# Approximate values from a learned model for materials that may not exist

[ML-r2SCAN] La8BiSe7 (Fm-3m): formation energy = -2.12 eV/atom
[ML-r2SCAN] trigonal Mg2Hf(CN2)N2 (#164): electronic permittivity = 5.19
[ML-r2SCAN+rVV10] tetragonal AgCd2AlS4 (#82), at T = 300 K: isotopically pure lattice thermal conductivity = 1.70 W/(m K)
[ML-r2SCAN] tetragonal Cu2MgInS4 (#99): bulk modulus = 71 GPa